Estimates for ideal, clean interfaces

| Crystal | Functional | Remark | Result |
|---|---|---|---|
| Re(0001) on YTaO4(010) (M′-fergusonite structure) | ML-estimated r²SCAN+rVV10 | this method failed a lab check: a work of adhesion's change between two substrates | work of separation (WoS) 0.83 J m-2 |
| film of hexagonal Cd(0001) on hexagonal ScB₂(11-20) | ML-estimated r²SCAN+rVV10 | - | work of interfacial separation 1.83 J m-2 |
| film of cubic Laves phase HfMo₂(110) on hexagonal Cr₂AlC(0001) | ML-estimated r²SCAN+rVV10 | - | work of interfacial separation 4.95 J m-2 |
| film of CrSi2-type TaGe₂(10-10) on monoclinic LaNbO₄(110) | ML-estimated r²SCAN+rVV10 | this method failed a lab check: work of separation | work of interfacial separation 1.56 J m-2 |
| film of hexagonal LiPd(10-10) on orthorhombic Nb₂B₃(111) | ML-estimated r²SCAN+rVV10 | - | work of interfacial separation 3.4 J m-2 |
| film of hexagonal Ti₂InN(0001) on CsCl-type HoRh(110) | ML-estimated r²SCAN+rVV10 | - | work of interfacial separation 3.51 J m-2 |
| Pmn21 Ag3AsS4(110) on Pnma Ca2SiO4(100) | ML-estimated r²SCAN+rVV10 | - | work of interfacial separation 0.68 J m-2 |
| film of face-centered cubic Pt(110) on orthorhombic Sr₃Sn₂O₇(100) | ML-estimated r²SCAN+rVV10 | this method failed a lab check: work of separation | work of interfacial separation 1.42 J m-2 |
| film of body-centered cubic Li(110) on hexagonal SrAgP(0001) | ML-estimated r²SCAN+rVV10 | this method failed a lab check: work of separation | work of interfacial separation 1.42 J m-2 |
| C-terminated antiperovskite-structured Ti₃AlC(111)–Ag(001) interface | ML-estimated r²SCAN+rVV10 | this method has passed no lab check, and failed one on pairs that react | work of separation (WoS) 2.39 J m-2 |
| film of cubic Ir₃Ge₇(100) on cubic NbN(100) | ML-estimated r²SCAN+rVV10 | - | work of interfacial separation 1.83 J m-2 |
| film of cubic RuSi(110) on cubic CaTe(100) | ML-estimated r²SCAN+rVV10 | - | work of interfacial separation 0.94 J m-2 |
| film of full-Heusler Co₂FeAl(110) on orthorhombic perovskite NaMgF₃(010) | ML-estimated r²SCAN+rVV10 | this method failed a lab check: work of separation | work of interfacial separation 0.57 J m-2 |
| film of hexagonal Hf₃Al₃C₅(0001) on α-Tl(10-11) | ML-estimated r²SCAN+rVV10 | - | work of interfacial separation 1.63 J m-2 |
| film of body-centered cubic Mo(110) on tetragonal CdAs₂(110) | ML-estimated r²SCAN+rVV10 | this method failed a lab check: work of separation | work of interfacial separation 2.71 J m-2 |
| film of orthorhombic Mo₂C(101) on orthorhombic MgTe₂O₅(010) | ML-estimated r²SCAN+rVV10 | this method failed a lab check: work of separation | work of interfacial separation 2.22 J m-2 |